Estimates, from a fitted model

# ML-estimated lattice thermal conductivity [W/(m K)]; ML-estimated θ_D [K]
CrAgS1.96Se0.04 (R3m) = 0.69 221
LiIn0.3Ga0.7Te2 = 2.75 187
HfPd2.95Pt0.05 = 3.84 334
BeSnAs2 (I-42d) = 16.8 347
LaB2Te = 8.8 324
TePdS (P-3m1) = 3.81 217
BaIn4SeS6 = 1.45 213
HfAg3P7 = 2.07 320
La0.25Ce0.75P2 = 2.98 336
Y3Sc2Tl5Te10 = 0.79 168
Fe3.04Ni5.96S8 = 7.9 369
Ca0.9702Sr0.0098Fe4Sb12.08 = 1.64 294
Ba2SrSb2 (P-3m1) = 1.13 163
BeP3 = 21.3 534
Nb0.8Co0.8Ni0.2Sb = 3.13 348
Ca2.63Y1.37Bi3 = 1.91 203
ZrMn0.153Zn0.017Se2 = 2.34 229
Sn2TeSe = 0.85 181
Se8PdTeSn2 = 1.40 177
BaAg2Se2 = 0.81 182
Ge2Te0.25O0.75Se (R3m) = 1.03 202
CuTiSe2 (R3m) = 2.04 238
Ba4.5Ca0.5Al2Sb6 (Pnma) = 0.72 197
PrAl3Ru = 4.86 354
InBi4Te7 (P-3m1) = 0.65 149
Nb0.8Ni0.94In0.06Sb = 3.06 310
PtSbNi = 2.42 252
CsSnAuS3 = 0.81 133
Nb0.782CoSbF0.068 = 3.58 370
La2SeI = 3.57 187
Ni0.995Rh0.005As2 = 11.1 358
Na2Ge3As3 = 1.96 252